Approximate values: calculated results with some random noise added.

Approximate r2SCAN (VASP, relaxed) | As_Si in the film at the a-Ti0.50Si0.50/Si interface (wide sample 3, site 6, coordination: 7 Ti, 2 Si) | impurity segregation energy from the bulk | -0.4 eV
Next is a-Zr0.50Si0.50/Si interface model 2 with Sn_Si in plane 4 (site 1, 4 Si in the first shell), where approximate r2SCAN (Ansatz, on VASP's structure, k points: 4, spin orbit: False) puts the impurity segregation energy from the bulk at about -0.16 eV.
For Se substituting for Ge in plane 5 (site 3, 1 Ge and 3 Si neighbors) at the a-Ti0.33(Si,Ge)0.67/Si0.5Ge0.5 interface, sample 4, the impurity segregation energy from the bulk expected from approximate r2SCAN (VASP, relaxed) is about -0.26 eV.
We report the approximate r2SCAN (VASP, relaxed, k points: 4) impurity segregation energy from the bulk for As for Ge in the film (site 1, with 1 Ti and 4 Ge as neighbours) at a contact of amorphous Ti0.33(Si,Ge)0.67 on Si0.5Ge0.5, sample 2 as -0.97 eV.
Approximate r2SCAN (VASP, unrelaxed, k points: 4) | a-Ti0.50Si0.50/Si interface model 11 with As_Si in plane 5 (site 1, 4 Si in the first shell) | impurity segregation energy from the bulk | -0.2 eV
The impurity segregation energy from the bulk obtained with approximate r2SCAN (VASP, relaxed) for As for Si in the film (site 10, with 4 Ti and 4 Si as neighbours) at a contact of amorphous Ti0.50Si0.50 on Si, sample 6 is about -0.68 eV.
Turning to a-Ni0.50Si0.50/Si interface model 3 with P_Si in plane 2 (site 1, 4 Si in the first shell), the approximate HSE06 + spin-orbit coupling impurity segregation energy from the bulk amounts to about -1.20 eV.
With the approximate HSE06 + spin-orbit coupling functional, the impurity segregation energy from the bulk for a-Ti0.50Si0.50/Si interface model 15 with Sb_Si in plane 3 (site 4, 4 Si in the first shell) works out to about -0.5 eV.
For sulfur incorporated on the silicon site surrounded by 3 Ti, 2 Ge and 1 Si (plane 1, site 1) in sample 2 of Si0.5Ge0.5 contacted with amorphous Ti0.50(Si,Ge)0.50, approximate r2SCAN (Ansatz, unrelaxed) gives the impurity segregation energy from the bulk as -1.68 eV.
Note that the approximate r2SCAN (VASP, relaxed, k points: 4, spin orbit: False) impurity segregation energy from the bulk for an amorphous Hf0.50Si0.50 contact on Si (sample 4) with S at void site 3 of the film, next to 1 Hf and 5 Si atoms is -2.90 eV.
The impurity segregation energy from the bulk obtained with approximate r2SCAN (VASP, unrelaxed) for substitutional As on Ge site 4 in atomic layer 3, with 4 Si as nearest neighbours, at an amorphous Ni0.50(Si,Ge)0.50 contact to Si0.5Ge0.5 (sample 2) is about -0.42 eV.
Approximate r2SCAN (VASP, relaxed) predicts the impurity segregation energy from the bulk for Ga for Si in plane 3 (site 4, with 4 Si as neighbours) at a contact of amorphous Ti0.33Si0.67 on Si, sample 2 to be -0.63 eV.
Approximate r2SCAN (VASP, relaxed) predicts the impurity segregation energy from the bulk for the Ga dopant occupying Si site 1 in layer 4 of an amorphous Ti0.62(Si,Ge)0.38 contact to Si0.5Ge0.5 (2 Ge and 2 Si nearest neighbors, sample 1) to be -0.1 eV.
We consider Se for Si in the film (site 8, with 6 Ti and 2 Si as neighbours) at a contact of amorphous Ti0.50Si0.50 on Si, wide sample 1, for which the approximate r2SCAN (VASP, relaxed) impurity segregation energy from the bulk is -1.86 eV.
